Approximate values from a learned model for possibly hypothetical materials (not simulated directly)

an ML model of the study of adsorption in HSE06+D4 (starting from r2SCAN's structures) gives a (100)-oriented Zr$_{2}$Ta$_{3}$Ge$_{4}$ surface (P2$_{1}$/c) an energy of adsorption of hydrogen from D4-corrected HSE06 of -0.90 eV.